* Sn5Pb5O2F14 (space group P4/nbm): ML-r²SCAN+rVV10 average electron effective mass 0.7 m₀